Machine-learning estimates for possibly hypothetical materials

ML-r²SCAN+rVV10 run on amorphous ZrO2-doped WO3 (16 mol% ZrO2) (remark: a learned potential made the glass) finished: formation energy = -2.41 eV/atom
ML-r²SCAN+rVV10 run on a-Se65Ge18Te17 (remark: a learned potential made the glass) finished: formation energy = -0.07 eV/atom
ML-r²SCAN+rVV10 run on a-Hf0.69Al0.31O0.74N0.74 (remark: a learned potential made the glass) finished: formation energy = -2.55 eV/atom
ML-r²SCAN+rVV10 run on a-Se74Ge21Te5 (remark: a learned potential made the glass) finished: formation energy = -0.09 eV/atom
ML-r²SCAN+rVV10 run on amorphous Zn72Y24Si4 oxide (remark: a learned potential made the glass) finished: formation energy = -2.25 eV/atom
ML-r²SCAN+rVV10 run on a-Se47Ga19Te17S17 (remark: a learned potential made the glass) finished: formation energy = -0.26 eV/atom
ML-r²SCAN+rVV10 run on a-Se46Y39Te15 (remark: a learned potential made the glass) finished: formation energy = -1.58 eV/atom
ML-r²SCAN+rVV10 run on amorphous C96H4 at 2.440 g/cm³ (remark: a learned potential made the glass) finished: formation energy = 0.57 eV/atom